At the ML-r2SCAN with HSE06's shift level, (WO$_{3}$)$_{0.649}$(ZrO$_{2}$)$_{0.287}$(Sc$_{2}$O$_{3}$)$_{0.064}$ glass (remark: a learned potential made the glass; this method failed a lab check) shows a predicted Tauc band gap of 4.22 eV.

According to ML-r2SCAN with HSE06's shift, (HfO$_{2}$)$_{0.71}$(La$_{2}$O$_{3}$)$_{0.29}$ glass (remark: a learned potential made the glass; this method failed a lab check) has a predicted Tauc band gap of 5.43 eV.

At the ML-r2SCAN with HSE06's shift level, (In$_{2}$O$_{3}$)$_{0.282}$(ZnO)$_{0.321}$(SnO$_{2}$)$_{0.205}$(SiO$_{2}$)$_{0.192}$ glass (remark: a learned potential made the glass; this method failed a lab check) shows a predicted Tauc band gap of 2.51 eV.

At the ML-r2SCAN with HSE06's shift level, (PbO)$_{0.479}$(B$_{2}$O$_{3}$)$_{0.209}$(SiO$_{2}$)$_{0.294}$(Ta$_{2}$O$_{5}$)$_{0.018}$ glass (remark: a learned potential made the glass; this method failed a lab check) shows a predicted Tauc band gap of 4.13 eV.

At the ML-r2SCAN with HSE06's shift level, amorphous Ta54Hf25La21 oxide (remark: a learned potential made the glass; this method failed a lab check) shows a predicted Tauc band gap of 4.91 eV.

At the ML-r2SCAN with HSE06's shift level, (B$_{2}$O$_{3}$)$_{0.627}$(SiO$_{2}$)$_{0.305}$(Na$_{2}$O)$_{0.068}$ glass (remark: a learned potential made the glass; this method failed a lab check) shows a predicted Tauc band gap of 7.75 eV.

According to ML-r2SCAN with HSE06's shift, amorphous Ge38Sb36Se26 (remark: a learned potential made the glass; this method failed a lab check) has a predicted Tauc band gap of 0.30 eV.

According to ML-r2SCAN with HSE06's shift, amorphous B60Ba21Al19 oxide (remark: a learned potential made the glass; this method failed a lab check) has a predicted Tauc band gap of 6.58 eV.

According to ML-r2SCAN with HSE06's shift, amorphous In50Zn30Ge14Mo6 oxide (remark: a learned potential made the glass; this method failed a lab check) has a predicted Tauc band gap of 2.63 eV.

According to ML-r2SCAN with HSE06's shift, amorphous Hf91Ti6Ta3 oxide (remark: a learned potential made the glass; this method failed a lab check) has a predicted Tauc band gap of 4.58 eV.

According to ML-r2SCAN with HSE06's shift, (Al$_{2}$O$_{3}$)$_{0.379}$(TeO$_{2}$)$_{0.621}$ glass (remark: a learned potential made the glass; this method failed a lab check) has a predicted Tauc band gap of 3.95 eV.

According to ML-r2SCAN with HSE06's shift, Si$_{0.58}$Al$_{0.24}$Ba$_{0.18}$O$_{0.763}$N$_{0.624}$ glass (remark: a learned potential made the glass; this method failed a lab check) has a predicted Tauc band gap of 4.74 eV.